## MgHfN2 [I41/amd], C on N's site
ML-HSE06 results
remark: further charges may be stable
acceptor ionization energy (0/-): 0.53 eV

## La3Au3Bi4 [No. 220], lanthanum-site europium (EuLa)
ML-r2SCAN+rVV10 with HSE06 band edges results
remark: further charges may be stable
acceptor ionization energy (0/-): 0.21 eV

## Zr3N4 [I-43d], interstitial N
ML-HSE06 results
remark: further charges may be stable
acceptor ionization energy (0/-): 0.69 eV

## CaBi2ZrS6 [No. 14], calcium-site zinc (ZnCa)
ML-r2SCAN with HSE06 band edges results
remark: further charges may be stable
acceptor ionization energy (0/-): 2.09 eV